Surrogate-model predictions

Calculations on a TiSb2(112) (I4/mcm)/ZrS2(0001) (P-3m1) junction with ML-r2SCAN+rVV10 (remark: this method failed a lab check: work of separation) yield a work of interfacial separation of 0.5 J m-2.

Calculations on a ZrTe5(010) (Cmcm)/Sm2O2S(0001) (P-3m1) junction with ML-r2SCAN+rVV10 (remark: this method failed a lab check: work of separation) yield a work of interfacial separation of 0.3 J m-2.

With ML-r2SCAN+rVV10, we obtain for a Sr(10-11) (P6_3/mmc)/TiRu(110) (Pm-3m) junction a work of interfacial separation of 2.1 J m-2.

Calculations on Im-3m Mo(110) on Pnma GeS(100) with ML-r2SCAN+rVV10 (remark: this method failed a lab check: work of separation) yield a work of interfacial separation of 2.1 J m-2.

With ML-r2SCAN+rVV10, we obtain for a CdS(110) (F-43m)/Ba2PdF6(100) (Cmce) junction a work of interfacial separation of 0.7 J m-2.

Calculations on a LaSe(100) (Fm-3m)/Nb2C(201) (Pnma) junction with ML-r2SCAN+rVV10 yield a work of interfacial separation of 1.9 J m-2.

With ML-r2SCAN+rVV10, we obtain for a VB2(10-12) (P6/mmm)/RbH(110) (Fm-3m) junction (remark: this method failed a lab check: work of separation) a work of interfacial separation of 1.5 J m-2.

Calculations on Y(0001) on Si3N4(10−10) (α-silicon nitride type) with ML-r2SCAN+rVV10 (remark: this method failed its lab check) yield a work of separation (WoS) of 3.6 J m-2.